Estimated by a model fitted to DFT

With ML-estimated r²SCAN+rVV10, we obtain for Bi<sub>2</sub>Al<sub>4</sub>O<sub>9</sub> (100) deposited on SrCN<sub>2</sub> (01-12) an ideal work of separation (W<sub>sep</sub>) of 0.48 J m-2. Calculations on PrH<sub>2</sub> (111) deposited on hexagonal BN (0001) with ML-estimated r²SCAN+rVV10 (remark: this method failed a lab check: work of separation) yield an ideal work of separation (W<sub>sep</sub>) of 0.21 J m-2. Calculations on P63/mmc Be(0001) on Pnma Ir3Si4(100) with ML-estimated r²SCAN+rVV10 yield an ideal work of separation (W<sub>sep</sub>) of 2.8 J m-2. Calculations on TiIr<sub>3</sub> (100) deposited on ZnAs (001) with ML-estimated r²SCAN+rVV10 (remark: this method failed a lab check: work of separation) yield an ideal work of separation (W<sub>sep</sub>) of 3.31 J m-2. With ML-estimated r²SCAN+rVV10, we obtain for Cs (110) deposited on rhombohedral CuAlO<sub>2</sub> (01-12) (remark: this method failed a lab check: work of separation) an ideal work of separation (W<sub>sep</sub>) of 0.57 J m-2. With ML-estimated r²SCAN+rVV10, we obtain for AlB2-type YSi<sub>2</sub> (11-20) deposited on CaMg<sub>2</sub>Sb<sub>2</sub> (0001) (remark: this method failed a lab check: work of separation) an ideal work of separation (W<sub>sep</sub>) of 0.92 J m-2. Calculations on Cmcm LaRh(001) on Im-3m Fe(111) with ML-estimated r²SCAN+rVV10 yield an ideal work of separation (W<sub>sep</sub>) of 2.83 J m-2. Calculations on Cmc21 MoP2(010) on Pnnm CuSe2(010) with ML-estimated r²SCAN+rVV10 yield an ideal work of separation (W<sub>sep</sub>) of 1.03 J m-2.